Compound & Space group & System & Functional & Remark & Result \\
\hline
Al6Ga2P3Au9 & Pc, #7 & - & ML-DFT (r2SCAN) & - & plasma frequency 3.74 eV \\
AlAs/Al0.75Ga0.25P on Al0.875Ga0.125P(001) & - & - & ML-HSE06+SOC & this method failed a lab check & electron barrier from the first layer into the second 0.04 eV \\
sodium scandium oxide NaScO2 & R-3m, #166 & Sc-on-Na antisite & ML-r2SCAN with HSE06 band edges & further charges may be stable & transition level above valence band (+1/0) 5.36 eV \\
NaSi2(SeO4)2(OH)·H2O & Cm, #8 & - & ML-r2SCAN+rVV10 & - & shear modulus 29.2 GPa \\
UB6O12 & R-3, #148 & - & ML-DFT (r2SCAN) & - & shear modulus 18.1 GPa \\
Co(0001)/single-layer GeS contact & - & - & ML-r2SCAN+rVV10 & - & unrelaxed work of separation 2.47 J/m² \\
titanium oxide Ti13O22 & P-1, #2 & - & ML-r2SCAN+U & - & hole mass 14.5 m_e \\
HgZn3Te4 & Pmn21 & Tm on Zn's site & ML-hybrid DFT (HSE06) & further charges may be stable; 4f levels left out & transition level above valence band (+1/0) 1.55 eV \\
Pd2TeS & P-4m2 & Te migration by the interstitial mechanism, path: the easiest & ML-r2SCAN on a learned potential's paths & - & migration barrier 0.44 eV \\
SrTl2GeS2 & P321, #150 & (02-21) face, from the bulk band edges & ML-hybrid DFT (HSE06) & - & ionization potential 4.06 eV \\
C7H5Br2O2Nb & C2/m, #12 & - & ML-r2SCAN+rVV10 & - & mean electron mass 5.9 electron masses \\
magnesium nickel germanide MgNiGe2 & P4/mmm, #123 & - & ML-DFT (r2SCAN) & - & plasma frequency 7.13 eV \\
Sr4Al6O12Te & C222, #21 & - & ML-DFT (r2SCAN) & - & estimated band gap 3.10 eV \\
hexagonal Na3Sb(10-10)/hexagonal MoS2(0001) junction & - & - & ML-r2SCAN+rVV10 with HSE06 band edges & - & valence offset (film less substrate) 1.01 eV \\
GeTeSe glass (atomic ratio Ge:Te:Se = 18:4:78) & - & - & ML-r2SCAN with HSE06's shift & a learned potential made the glass; this method failed a lab check & estimated Tauc gap 1.59 eV \\
AgGa3As2Te2 & P-4m2, #115 & - & ML-DFT (r2SCAN) & - & hole mass 0.45 m_e \\
NaIO3 & Pmn2_1, #31 & - & ML-DFT (r2SCAN) & - & static permittivity 7.4 \\
intermetallic Ca3PtAl & I2_13, #199 & - & ML-DFT (r2SCAN) & - & plasma frequency 2.56 eV \\
P63/mmc Hf(0001) on I41/amd NbBO4(110) & - & - & ML-r2SCAN+rVV10 & this method failed a lab check & work of separation 3.41 J/m² \\
strontium calcium iridium antimonide Sr2CaIr4Sb3 & P-4m2, #115 & - & ML-DFT (r2SCAN) & - & energy of formation -0.62 eV per atom \\
Cs4PbF6 & R-3c & (01-12) surface & ML-DFT (r2SCAN) & - & surface energy 0.19 J/m² \\
Sn–Si–In–O glass (24.7 at.% Sn, 5.8 at.% Si, 3.4 at.% In and 66.1 at.% O) & - & - & ML-r2SCAN+rVV10 & a learned potential made the glass & density 5.89 g/cm³ \\
Sr5Al2Sb6 & Pnma & Mg on Sb's site & ML-r2SCAN+rVV10 with HSE06 band edges & further charges may be stable & transition level above valence band (0/-1) 0.42 eV \\
ordered Sc0.5Al0.5N & Pmc2_1, #26 & (130) face & ML-r2SCAN+rVV10 & - & surface energy 2.01 J/m² \\
cubic CdSe(110)/cubic MgRh2O4(110) junction & - & - & ML-r2SCAN+rVV10 & this method failed a lab check & work of separation 1.55 J/m² \\
iron indium chloride FeInCl5 & C2/c, #15 & - & ML-r2SCAN+U & without LO-TO splitting & top optical phonon 330 cm⁻¹ \\
α-Ga2O3(0001) with a ScNi2 overlayer & - & - & ML-DFT (r2SCAN) & - & interface energy -3.27 J/m² \\
intermetallic In12PtCu6 & R-3, #148 & (21-31) face & ML-DFT (r2SCAN) & - & work function 4.17 eV \\
Na4BiScO6 & C2 & - & ML-DFT (r2SCAN) & - & electronic permittivity by r2SCAN 3.55 \\
La–Sn–Zr–Mg–O glass (16.3 at.% La, 13.3 at.% Sn, 4.4 at.% Zr, 3 at.% Mg and 63 at.% O) & - & - & ML-r2SCAN+rVV10 & a learned potential made the glass & formation energy -2.95 eV/atom \\
GaN(0001) with a Hf5Ge3 overlayer & - & - & ML-DFT (r2SCAN) & - & interface energy 0.60 J/m² \\
yttrium copper hafnium oxide YCuHf2O8 & P2/c, #13 & - & ML-hybrid DFT (HSE06) & without LO-TO splitting & top optical phonon 827 cm⁻¹ \\